formula	symmetry	case	functional	remark	trap level Et − Ev (-1/0) [eV]
Mg2Ge2AsP3	C2	C on P's site	ML-DD-RSH-CAM	further charges may be stable	0.2
silver(I) selenite	P2_1/c	oxygen-site nitrogen (NO)	ML-r²SCAN with HSE06 band edges	further charges may be stable	1.4
aluminium telluride	Cc	antisite tellurium on the aluminum sublattice (TeAl)	ML-DFT-HSE06	further charges may be stable	0.6
Sc2BaTe4As2S5	P-4	scandium-site cobalt (CoSc)	ML-DFT-HSE06	further charges may be stable	0.2
Mn2WO4	C2/c	O vacancy	ML-r²SCAN with HSE06 band edges	further charges may be stable	1.5
In2Mg3Si3O12	I4_1/amd	magnesium-site cobalt (CoMg)	ML-DFT-HSE06	further charges may be stable	4.9
CuNb2Li3Cs2Se8	Ama2	antisite copper on the cesium sublattice (CuCs)	ML-DFT-HSE06	further charges may be stable	2.5
NiC6F5	Cmcm	carbon-site vacancy (VC)	ML-r²SCAN+rVV10 with HSE06 band edges	further charges may be stable	1.9